Surrogate-model predictions

Compound & System & Theory & Remark & +4/+2 level below the conduction band minimum [eV] \\
\hline
β-Ga2O3 & nearest-neighbor pair of interstitial Ga and Ge on the Ga site & ML-predicted HSE06 & shallow levels aren't counted & 1.07 \\